La3PdAl5O14 in P321 by ML-HSE06 -> electronic part of the relative permittivity (ε_el) 3.75
cubic Al5CuO8 in No. 216 by ML-HSE06 -> electronic part of the relative permittivity (ε_el) 3.19
monoclinic Zn2Si2AsP3 in No. 15 by ML-r2SCAN -> r2SCAN-calculated ε_inf 9.9
monoclinic Ta2BeSb2O9 in No. 15 by ML-r2SCAN -> r2SCAN-calculated ε_inf 4.96
C7H5FO2 in C2221 by ML-r2SCAN+rVV10 and HSE06 -> electronic part of the relative permittivity (ε_el) 2.75
monoclinic SnFe7Th14Sr3Se36S3 in No. 15 by ML-r2SCAN -> r2SCAN-calculated ε_inf 9.3
orthorhombic Ni2AlO5La in No. 55 by ML-r2SCAN+U and HSE06 -> electronic part of the relative permittivity (ε_el) 4.25
orthorhombic Be2NI in No. 62 by ML-r2SCAN -> electronic part of the relative permittivity (ε_el) 4.49
orthorhombic InLa3S6 in No. 36 by ML-r2SCAN and r2SCAN+rVV10 -> electronic part of the relative permittivity (ε_el) 5.76
Ba3ZnO4 in P-43m by ML-HSE06 -> electronic part of the relative permittivity (ε_el) 3.54
monoclinic TiSbO4 in No. 14 by ML-HSE06 -> electronic part of the relative permittivity (ε_el) 5.26
monoclinic Co2AlMnMg5GeO13 in No. 14 by ML-HSE06 -> electronic part of the relative permittivity (ε_el) 3.76
monoclinic PrCsP4O12 in No. 14 by ML-HSE06, on the structure from r2SCAN -> electronic part of the relative permittivity (ε_el) 2.53
rhombohedral PbK4I6 in No. 167 by ML-r2SCAN -> r2SCAN-calculated ε_inf 3.54
hexagonal LiVO3 (lithium metavanadate) in No. 189 by ML-r2SCANh -> electronic part of the relative permittivity (ε_el) 3.56
Ba2In2TeICl3 in R3m by ML-r2SCAN -> r2SCAN-calculated ε_inf 4.61